# Learned estimates of DFT results

[ML-r²SCAN] Bi8 Cu3 Ni8 Y13 (space group F-43m, #216): bulk modulus B = 82 GPa
[ML-r2SCAN+rVV10 with HSE06 band edges] 1L h-BN on a TiS2 electrode (remark: this method failed a lab check): electron barrier height = 3.99 eV
[ML-r2SCAN with HSE06 band edges] Fe4 P12 Pa1 (space group Im-3, #204), Pa_i (remark: further charges may be stable): charge-state transition level (-/0) referenced to the VBM = 1.07 eV
[ML-r2SCAN+rVV10] K(110)/β-gallia-type Al2O3(100) (remark: this method failed a lab check): work of separation = 0.23 J m-2
[ML-r²SCAN] CsLaSc3Ru3Sn (space group I-4m2): bulk modulus B = 40.4 GPa
[ML-r2SCAN+rVV10] orthorhombic AlInN2(100) [wurtzite (11-20)] with a cubic Ge(100) overlayer (remark: this method failed a lab check): work of separation = 2.00 J m-2
[ML-r2SCAN+rVV10] hexagonal NbN(10-10) with a rhombohedral Sb2TeSe2(0001) overlayer (remark: this method failed a lab check): work of separation = 0.39 J m-2
[ML-r²SCAN] Al3 Hf8 Y1 (space group P4/mmm, #123): ρ(300 K) = 57 uOhm cm
[ML-r²SCAN] Ba2Mg5Ga7Mo9 (space group Pm): E_form = -0.14 eV atom⁻¹
[ML-r²SCAN] Ga2 In1 Rh1 Sc4 (space group R-3m, #166): bulk modulus B = 93 GPa
[ML-r2SCAN+U and HSE06] ordered Rb1.5K0.5BeF4 (space group P-3m1, #164): ε(0) = 6.7
[ML-HSE06] RbK2P (space group Fm-3m), Fe on K's site (remark: further charges may be stable): charge-state transition level (-/0) referenced to the VBM = 1.76 eV
[ML-r2SCAN+rVV10] trigonal ZrTe2(0001) with a monoclinic TiO(001) overlayer (remark: this method failed a lab check): work of separation = 1.21 J m-2
[ML-HSE06] Hf3 O8 Sn1 (space group Cmmm, #65): estimated band gap = 4.82 eV
[ML-r2SCAN+rVV10 with HSE06 band edges] Cu(001)/ZnTiO3(0001): electron barrier height = 1.83 eV
[ML-r2SCAN, from the Fermi surface] Sc3SnB5 (space group R-3m): average plasma frequency = 4.20 eV
[ML-r2SCAN+rVV10] monolayer GaTe on Nb2CS2: energy per unit area to separate the interface into unrelaxed slabs = 0.27 J m-2
[ML-r2SCAN+rVV10] Al1 Ga1 S4 Sr1(001) surface (space group P4/nbm, #125): E_surf = 0.63 J m-2
[ML-HSE06] In2BiSb2SeS9 (space group P-1), (023) surface, from the bulk band edges: ionization energy = 6.10 eV
[ML-r2SCAN, from the Fermi surface] B8 Ga3 Mg1 O24 Ru4 (space group R-3, #148): average plasma frequency = 0.53 eV
[ML-HSE06] Be1 Cd1 Te2 (space group Pmn21, #31), Te_i (remark: further charges may be stable): charge-state transition level (0/+) referenced to the VBM = 0.15 eV
[ML-r²SCAN] PdGa5/ZnO(0001) contact: interface energy E_int = 0.46 J m-2
[ML-HSE06] Ca2 F12 Ge1 Pb1 (space group Pbam, #55): ion-clamped dielectric constant = 2.11
[an ML model of a dielectric-dependent hybrid + SOC] LaLuO3/KTaO3 heterojunction, (001) orientation, at the in-plane lattice constant of KTaO3 (remark: this method failed a lab check): band offset VBM(LaLuO3) − VBM(KTaO3) = 0.48 eV
[ML-r²SCAN] Ba6 Ga2 Ge3 La1 N11 (space group P-1, #2), temperature: 300: directionally averaged lattice thermal conductivity κl at 300 K for a monoisotopic composition (Peierls–Boltzmann equation, r2SCAN) = 1.56 W m⁻¹ K⁻¹
[ML-r2SCAN+rVV10] Fm-3m Co2FeGa(110) on Cmc21 ZrGeTe4(010) (remark: this method failed a lab check): work of separation = 1.23 J m-2
[ML-r²SCAN] Sn (space group I41/amd, #141), Ga as a dilute alloying solute: solution energy referenced to the solute's elemental chemical potential = 0.26 eV
[ML-r2SCAN, quasi-harmonic to first order] augelite Al2(PO4)(OH)3: average linear CTE at 300 K (r2SCAN) = 7.6 ×10⁻⁶ K⁻¹
[ML-r2SCAN+rVV10] 1L SnSe on an As(01-12) electrode: energy per unit area to separate the interface into unrelaxed slabs = 0.44 J m-2
[an ML model of a dielectric-dependent hybrid + SOC] β-Ga0.75Al1.25O3/β-Ga0.5Al1.5O3 heterojunction, (001) orientation, at the in-plane lattice constant of β-Ga2O3 (remark: this method failed a lab check): band offset VBM(β-Al1.25Ga0.75O3) − VBM(β-Al1.5Ga0.5O3) = 0.09 eV
[ML-r2SCAN+rVV10 with HSE06 band edges] Cu(001)/HfSiO4(101): electron barrier height = 3.52 eV
[an ML model of a dielectric-dependent hybrid + SOC] β-AlGaO3/β-Ga0.5Al1.5O3 heterojunction, (001) orientation, at the in-plane lattice constant of β-Al0.75In0.25GaO3 (remark: this method failed a lab check): band offset VBM(β-AlGaO3) − VBM(β-Al1.5Ga0.5O3) = 0.18 eV